Estimated by a model fitted to DFT

## 3C-SiC [F-43m], Cl atom occupying a C site paired with P at a C site
ML-predicted HSE06 results
binding energy associated with Cl_C(+2) + P_C(+1) → Cl_C–P_C(+3): -0.88 eV

## α-quartz SiO2, first-neighbour pair formed by substitutional N on the O site and Na substituting for Si
ML-predicted HSE06 results
binding energy for E_F pinned at mid-gap: 1.93 eV